1L-Sb2Te3/cadmium(0001) interface by ML-r2SCAN+rVV10 with HSE06 band edges (remark: this method failed a lab check) -> electron injection barrier -0.3 eV
1L-GaSe/arsenic(0001) interface by ML-r2SCAN+rVV10 with HSE06 band edges (remark: this method failed a lab check) -> electron injection barrier 1.0 eV
1L-antimonene/hafnium ditelluride interface by ML-r2SCAN+rVV10 with HSE06 band edges (remark: this method failed a lab check) -> electron injection barrier 1.4 eV
1L-α-In2Se3 (octahedral indium down)/silver(111) interface by ML-r2SCAN+rVV10 with HSE06 band edges (remark: this method failed a lab check) -> electron injection barrier -0.5 eV
1L-InSe/bismuth(0001) interface by ML-r2SCAN+rVV10 with HSE06 band edges (remark: this method failed a lab check) -> electron injection barrier 0.3 eV
monolayer BiOCl on TiC(100) by ML-r2SCAN+rVV10 with HSE06 band edges (remark: this method failed a lab check) -> electron injection barrier -0.1 eV
1L-PtS2/nickel disilicide (111) interface by ML-r2SCAN+rVV10 with HSE06 band edges (remark: this method failed a lab check) -> electron injection barrier 0.9 eV
1L-MoS2/HfSiS interface by ML-r2SCAN+rVV10 with HSE06 band edges (remark: this method failed a lab check) -> electron injection barrier 0.7 eV
1L-α-In2Se3 (octahedral indium down)/ruthenium(0001) interface by ML-r2SCAN+rVV10 with HSE06 band edges (remark: this method failed a lab check) -> electron injection barrier -0.3 eV
1L-PtSe2/nickel disilicide (111) interface by ML-r2SCAN+rVV10 with HSE06 band edges (remark: this method failed a lab check) -> electron injection barrier 0.8 eV
1L-ZrNCl/bismuth(01-12) interface by ML-r2SCAN+rVV10 with HSE06 band edges (remark: this method failed a lab check) -> electron injection barrier 0.2 eV
1L-BiOBr/copper(100) interface by ML-r2SCAN+rVV10 with HSE06 band edges (remark: this method failed a lab check) -> electron injection barrier -0.5 eV